In place of calculations or measurements, all entries below give a machine-learned model's estimate of what the named method would yield. Some random noise has been added.

If surrogate hybrid DFT (HSE06) is used for a vacancy whose nearest neighbours include one Sn and three Bi in Si, the resulting total binding energy (fully separated minus clustered, neutral charge states throughout) is 5.5 eV.
The incremental binding energy (separate cluster and interstitial minus the combined complex, all neutral) for interstitial oxygen added to a complex of one vacancy and one Se on adjoining lattice sites in silicon-I, according to surrogate hybrid DFT (HSE06), is 2.4 eV.
According to surrogate hybrid DFT (HSE06), the binding energy Eb (positive if bound) for neutral defects for the Ba-Ca pair (Ba_Si–Ca_Ge) in zincblende SiGe (F-43m, an ordered alloy) equals 2.93 eV.
For the interstitial trapping energy (energy before capture minus energy after, neutral charge states throughout) of an interstitial fluorine atom bound to a vacant site bordered by one S in substitutional positions in diamond cubic Si (Fd-3m), surrogate hybrid DFT (HSE06) yields 2.98 eV.
